Crystal  Space group  System  Functional  Remark  Result
C10H4N4S4  P21/c  -  ML-r2SCAN+rVV10  -  predicted band gap 1.67 eV
Rb2Ag2SeS  Amm2  (010) surface  ML-r2SCAN+rVV10  -  surface energy 0.35 J/m²
junction between PbZr0.75Sn0.25O3 and SrZr0.25Sn0.75O3 on a (001) SrHf0.75Ti0.25O3 substrate  -  -  an ML model of a dielectric-dependent hybrid with spin–orbit coupling  this method failed a lab check  hole barrier from the first layer into the second 1.34 eV
amorphous Ni75Hf25 oxide  -  -  ML-DFT (r2SCAN)  a learned potential made the glass  static dielectric constant 14.9
Al0.8Si0.2O0.97N0.42/GaN insulator-semiconductor interface  -  -  ML-r2SCAN with hybrid band edges  a learned potential made the glass; this method failed a lab check  electron barrier 2.40 eV
tantalum tin oxide (Ta2Sn4O11)  P-1  -  ML-r2SCAN+U+rVV10  -  formation energy -2.32 eV per atom
Li2O(110)–W(110) interface  -  -  ML-r2SCAN+rVV10  this method failed a lab check  work of separation 1.53 J/m²
GeCoRuSb  F-43m  -  ML-DFT (r2SCAN)  -  plasma frequency 4.16 eV
MnSiBi12Te4Se6  Pmmm  -  ML-hybrid DFT (HSE06)  -  predicted band gap 0.00 eV
a-Fe-B-Hf (16 at.% B and 9 at.% Hf, balance Fe)  -  -  ML-DFT (r2SCAN)  a learned potential made the glass  density 8.52 g/cm³
Sr3Co/SiO2 gate stack  -  -  ML-DFT (r2SCAN)  a learned potential made the glass; this method failed a lab check  effective work function 2.86 eV
cadmium zinc nickel oxide (Cd24Zn7NiO32)  Cm  -  ML-DFT (r2SCAN)  -  bulk modulus 112 GPa
amorphous Si58Ca21Ir21 oxide  -  -  ML-r2SCAN+rVV10  a learned potential made the glass  density 3.68 g/cm³
non-crystalline hafnium tungsten oxide (Hf0.58W0.42O2.42)  -  -  ML-r2SCAN+rVV10  a learned potential made the glass  Young's modulus 75 GPa
Ti3MgRu2 intermetallic  P4/mmm  Ti vacancy hopping, path: the easiest  ML-r2SCAN on a learned potential's paths  -  migration barrier 1.40 eV
Nb3V on amorphous HfO2  -  -  ML-DFT (r2SCAN)  a learned potential made the glass; this method failed a lab check  effective work function 3.73 eV
cadmium zinc telluride (CdZn2Te3)  Cc  -  ML-DFT (r2SCAN)  -  bulk modulus 46.6 GPa
In3AsS3  P2221  -  ML-r2SCAN+rVV10  -  formation energy -0.59 eV per atom
magnesium ruthenium osmium silicide (MgRu2OsSi4)  P-1  -  ML-hybrid DFT (HSE06)  -  predicted band gap 0.68 eV
Ti6MnRh5 intermetallic  Cmmm  (100) facet  ML-DFT (r2SCAN)  -  surface energy 2.01 J/m²
mercury gallium niobium oxide (Hg2GaNbO6)  P21/c  (10-1) facet, from the bulk band edges  ML-hybrid DFT (HSE06)  -  ionization potential 7.39 eV
Zn(10-10)/1L PbI2  -  -  ML-r2SCAN+rVV10 with HSE06 band edges  this method failed a lab check  electron barrier 0.01 eV
CaGeTeS  I-4  -  ML-DFT (r2SCAN)  -  hole mass 0.49 m_e
CaMnSe2  P-3m1  -  ML-DFT (r2SCAN)  -  electronic permittivity by r2SCAN 6.51
P63/mmc Ti2AlC(0001)/Pa-3 MgTe2(100)  -  -  ML-r2SCAN+rVV10  this method failed a lab check  work of separation 2.88 J/m²
tantalum oxide (Ta2O5)  Pnma  V_Ta (q = 0) center, at the Ta-rich extreme  ML-r2SCAN+rVV10  -  formation energy 14.97 eV
NiZr4(PO4)6  Pc  -  ML-r2SCAN+U  -  predicted band gap 3.79 eV
MgPd intermetallic  Pm-3m  (110) facet  ML-r2SCAN+rVV10  -  work function 4.22 eV
I41/amd Sn(100)/Fm-3m RbBr(100), lattice match 3  -  -  ML-r2SCAN+rVV10  this method failed a lab check  work of separation 0.26 J/m²
radium strontium tungsten oxide (RaSrWO5)  Pnma  300 K  ML-DFT (r2SCAN)  -  isotopically pure lattice thermal conductivity 1.67 W/(m K)
B2GaF5  C2/c  Ga_i center  ML-hybrid DFT (HSE06)  further charges may be stable  transition level above valence band (0/-1) 3.51 eV
Co(10-10)/1L α-In2Se3 (tetrahedral In down)  -  -  ML-r2SCAN+rVV10 with HSE06 band edges  this method failed a lab check  electron barrier 0.20 eV